Machine-learning estimates:

Compound; Space group; Functional; Shear modulus [GPa]
Ge2PPd5YZr; P63/mmc, #194; ML-r²SCAN; 53
Li2SbSe4Y; Pmn21, #31; ML-r2SCAN+D4; 16
Cu2Hf2O7; Fd-3m, #227; ML-r2SCAN+U; 109
RhYZr; P-62m, #189; ML-r²SCAN; 24
Ru2Sb3; R-3c, #167; ML-r²SCAN; 55
Ra2YMoO6; Immm; ML-r2SCAN+U; 74
CoFO4RaV; P212121, #19; ML-r2SCAN+U+rVV10; 34
Ca6SrZn2; C2/m, #12; ML-r²SCAN; 11